This document contains no calculations or measurements, only machine-learned estimates of what each named method would give. Some random noise has been added.

The ML-r2SCAN+rVV10 relaxed separation work (lower of the values for leaving the impurity on the film or on the substrate) for ZrO₂(001) (tetragonal zirconia structure) coated with Mo(110), with S at 12.2 atoms per nm² at the boundary (remark: this method failed a lab check: a work of adhesion's change between two substrates) is 0.5 J/m².
Turning to TiSi(001) (FeB type) coated with K(110), with 3.5 atoms of F per square nanometre at the boundary (remark: this method has passed no lab check, and failed one on pairs that react), the ML-r2SCAN+rVV10 relaxed film-substrate work of separation amounts to about 1.1 J/m².
The ML-r2SCAN number for the segregation energy per dopant atom of Be on a host lattice site at the interface that Si(111) forms with Pd (remark: an idealized interface) is about -1.6 eV.
The ML-HSE06 number for the E<sub>bind</sub> (positive means attraction) for neutral defects of the W–Sb complex (W<sub>Ge</sub>–Sb<sub>Ge</sub>) in diamond-cubic germanium is 0.8 eV.
For the Au(001)/IrO₂(110) (rutile type) interface after the addition of an amount of H equivalent to 1.22 ML (remark: this method has passed no lab check, and failed one on pairs that react), the ML-r2SCAN+rVV10 relaxed work of separation (cost per unit area of detaching the film, with the impurity on the more favourable face) is 0.44 J/m².
Note on a magnesium substitutional on aluminum neighboring an antimony substitutional on oxygen in θ-aluminum oxide (No. 12): binding energy for neutral defects (energy cost of separating the pair) with ML-HSE06 is 2.1 eV.
The ML-r2SCAN prediction for the solute segregation energy (energy with the dopant at its preferred interface site less that with it in the semiconductor) of Ta at an interstitial site placed at the Pt₃Si-on-Ge(100) interface (remark: an idealized interface) is -3.6 eV.
Density functional theory with ML-HSE06 puts the complex binding energy (neutral defects, energy cost of separating the pair) for the manganese–gold complex (Mn_Ga–Au_i) in gallium arsenide (GaAs) at about 1.10 eV.
